the NbMn2Te3 bilayer was studied in ML-r2SCAN+rVV10 (remark: this method failed a lab check), where its interfacial work of separation equals 0.329 J m-2.

the GeAl bilayer was studied in ML-r2SCAN+rVV10 (remark: this method failed a lab check), where its interfacial work of separation equals 0.330 J m-2.

bilayer IrNiTe4 was studied in ML-r2SCAN+rVV10 (remark: this method failed a lab check), where its interfacial work of separation equals 0.747 J m-2.

Within ML-r2SCAN+rVV10, bilayer AgAlP2S6 (remark: this method failed a lab check) is found to have an interfacial work of separation of 0.250 J m-2.